Surrogate-model predictions

an ML model of the study of a defect (r2SCAN, against HSE06's band edges) predicts that Mg on B's site in LiB3 [P4/mbm] (remark: further charges may be stable) has a defect formation energy for a midgap Fermi level, minimized over the allowed atomic chemical potentials of 4.16 eV.